Output of a DFT surrogate for known or invented materials (not first-principles results):

Task: estimate the ML-r2SCAN+rVV10 result for the (1 0 0) facet of monazite-type BiAsO4.
Answer: ionization energy 7.60 eV

Task: estimate the ML-r2SCAN meta-GGA result for the (1 0 0) facet of aluminum tin arsenide AlSn2As (I-42d).
Answer: ionization energy 4.70 eV

Q: What does ML-r2SCAN+rVV10 give for the (110) surface of KMgHF2 (P2/m)?
A: The ionization energy is 5.24 eV.

Task: estimate the ML-r2SCAN meta-GGA result for the (0 1 0) facet of yttrium holmium telluride YHo3Te6 (C2/m) (remark: 4f levels left out).
Answer: ionization energy 5.32 eV